These calculated values have been blurred a little, so none is exact

With approximate HSE06, we obtain for Mg substituting for Si and Ge occupying one Si site on neighbouring sites in 4H-SiC a pair binding energy (Ge_Si(0) + Mg_Si(+1) → Ge_Si–Mg_Si(+1)) of -0.23 eV.

Calculations on Sn on Si's site next to a vacancy of Si in α-quartz SiO2 [P3221] with approximate HSE06 (remark: Sn_Si–v_Si(-4) may not be converged; Sn_Si–v_Si can rearrange into a lower defect; v_Si(-4) may not be converged) yield an energy lowering upon pairing, Sn_Si(0) + v_Si(-4) → Sn_Si–v_Si(-4) of 1.67 eV.

Calculations on a single N interstitial as a nearest neighbour of Ti at a site normally held by Hf in monoclinic HfO2 with approximate HSE06 (remark: Ti_Hf–N_i(+5) may not be converged; Ti_Hf–N_i can rearrange into a lower defect; N_i can rearrange into a lower defect) yield a binding energy (positive if they attract) (Ti_Hf(+1) + N_i(+3) + h⁺ → Ti_Hf–N_i(+5)) of 1.35 eV.

With approximate HSE06, we obtain for the Ti_Zr-F_i pair in monoclinic ZrO2 (remark: Ti_Zr–F_i can rearrange into a lower defect; F_i can rearrange into a lower defect) a binding energy for Ti_Zr(0) + F_i(-1) → Ti_Zr–F_i(-1) of -0.03 eV.

With approximate HSE06, we obtain for a Si atom occupying an Al site paired with a V_O vacancy in α-Al2O3 (remark: Si_Al–v_O can rearrange into a lower defect) a binding energy (positive if they attract) (Fermi level at mid-gap) of 0.33 eV.

With approximate HSE06, we obtain for one Ti atom in place of a host Al atom in the first coordination shell of a single Li atom replacing Al in wurtzite AlN a binding energy evaluated at the conduction band's bottom of -0.41 eV.